# Predictions of a model fitted to DFT for known or invented materials (not calculations)

[ML-r²SCAN] scandium iridium oxide (Sc₂IrO₅) [#2], (001)-oriented surface: tensile surface stress averaged over directions = 0.60 N/m
[ML-r²SCAN] Ir₃Fe₄In₂MgPu₂ [#156], (011̄4)-oriented surface: tensile surface stress averaged over directions = 1.30 N/m